Pd5 Sn1 Sr2 (space group Cmcm, #63) was studied in ML-DFT (r2SCAN), where its interband contribution to ε_2 at 2 eV equals 15.5.
Within ML-DFT (r2SCAN), Be3 Co12 In1 (space group P4/mmm, #123) is found to have an interband contribution to ε_2 at 2 eV of 19.3.
YGaIr5 (space group P4/mmm) was studied in ML-DFT (r2SCAN), where its interband contribution to ε_2 at 2 eV equals 25.5.
Within ML-DFT (r2SCAN), Rh1 Y2 Zn1 (space group Fm-3m, #225) is found to have an interband contribution to ε_2 at 2 eV of 6.7.